crystal  space group  system  functional  lattice thermal conductivity without isotope scattering [W/(m·K)]
tetragonal AcVO4  I4_1/a, No. 88  evaluated at temperature T = 300 K  ML-r2SCAN  4.6
trigonal KNaUF6  P-3, No. 147  evaluated at temperature T = 300 K  ML-r²SCAN+U  1.45